Machine-learning estimates, not calculations

Formula & Symmetry & System & Method & Result \\
\hline
alpha-Al2O3 & R-3c & Sn on Al's site next to Sn on Al's site & estimated hybrid DFT (HSE06) & Eb (neutral defects, positive if bound) 1.2 eV \\
diamond cubic Si & Fd-3m & defect pair of vanadium in an interstitial position and Li in an interstitial position & ML-hybrid DFT (HSE06) & Eb (Li_i• + vanadium_i× + e⁻ → (Li_i–vanadium_i)×, positive if bound) 0.65 eV \\
zinc-blende GaAs & - & Cl–N defect pair (Cl_i–N_As) & ML-hybrid DFT (HSE06) & Eb (N_As× + Cl_i× → (N_As–Cl_i)×, positive if bound) 0.72 eV \\
hexagonal GaN & - & Mn–Ga defect pair (Mn_i–Ga_i) & ML-hybrid DFT (HSE06) & Eb (Ga_i• + Mn_i• → (Ga_i–Mn_i)••, positive if bound) 0.78 eV \\